Compound & Space group & Case & Method & IP [eV] \\
\hline
Cs2LiVCl6(010) surface & C2/m, #12 & from the bulk band edges & ML-HSE06 & 7.16 \\